The following values are all machine-learning estimates of the named functional's results, rather than calculations or measurements. Some random noise has been added.

This section concerns interstitial Ni at the plane of contact between Gd$_3$Si$_5$ and SiGe(110) (remark: an idealized interface), whose segregation energy in ML-r²SCAN is -2.5 eV.
For reference, the ML-r²SCAN bulk-to-interface transfer energy (dopant energy at the best interface site minus that in the semiconductor) for N occupying one Si site at the interface that SiGe$_3$(001) forms with a-Hf$_{0.7}$Ga$_{0.3}$O$_{1.85}$ (remark: an idealized interface; a learned potential made the glass) is about -1.78 eV.
Property: minimum segregation energy (interface minus semiconductor interior, at the most favourable site); system: a single Ti interstitial located at the SiGe(001)/ErPt$_3$ boundary (remark: an idealized interface); ML-r²SCAN value: about -2.4 eV.
Evaluating the energy of segregation (dopant at the optimal interface site minus dopant in the semiconductor) for the N interstitial at the plane of contact between ScB$_2$ and Ge(001) (remark: an idealized interface) with ML-r²SCAN gives -3.7 eV.
If you need the bulk-to-interface transfer energy (dopant energy at the best interface site minus that in the semiconductor) for one Cr atom in an interstitial position placed at the Pd$_3$B-on-Si(001) interface (remark: an idealized interface), ML-r²SCAN gives -2.08 eV.
